Estimates, from a fitted model

For each compound: ML-estimated elastic stiffness c_11 [gigapascals]; ML-estimated formation energy [eV/atom]; ML-estimated linear thermal expansion coefficient [10⁻⁶/K]
EuFe0.99Ta0.01O3 (Pm-3m) 285 -2.66 9.5
IrRuSb (Fm-3m) 301 -0.11 8.4
CsAl2NiF9 125 -3.39 15.0
As3Ca5ClO12 (P6_3/m) 123 -2.64 14.0
CrCoIr 400 -0.07 9.8
Cd4Mg3S7 84 -1.14 4.4
Cd0.0428Zn0.6712Ga0.195S 106 -1.01 7.3
AgP 107 -0.02 14.9
Fe0.77Ni0.23 165 -0.01 10.5
Ga2Ge3Mn3O12 266 -2.12 6.7
MgO13 32.8 -0.28 27.1
Zr0.7452Ta0.0648Se2 (P-3m1) 100 -1.34 13.0
Ag2Ce3Mg3 55 -0.18 15.8
CuS2Sr 97 -1.28 15.4
BrCaCdCl3 47.1 -1.94 22.0
Tl8.99Na0.01LaTe6 54 -0.49 19.8
BeAg2Cl4 28.5 -1.10 24.2
BeBr1.98Cl0.02 (P3_221) 20.7 -1.25 32.1
Cr2I7K 29.6 -0.77 27.0
FeNiPSe5 70 -0.31 14.2
Ga4Ru5 307 -0.30 10.1
Si2.7Ge0.3N4 398 -1.16 2.9
Ag1.55Ga1.45 114 -0.03 21.0
ErMn3 132 -0.13 15.6